Estimates, from a fitted model

compound | ML-estimated Debye temperature [K]
PI5 (phosphorus(V) iodide): 97
ZrPt0.48Co2.52: 360
HfCu2Si2: 390
Ar0.8Mo0.2: 160
Ir7B3: 300
TbAg3Al7: 380
La0.2MgDy0.8 [Pm-3m, #221]: 220
GdNi9SbS13: 340
YRu3Si1.5Sn0.5 [P63/m, #176]: 410
SmPd2Sb2: 210
Mg2Cd0.24Sn7.76H17C20N: 220
Ta2Ti3.6Si0.4 [P63/mmc]: 280
LiCdSb: 240
RhAsSe: 380
DyGaNi: 280
Ba0.87Sr0.13Zn3: 230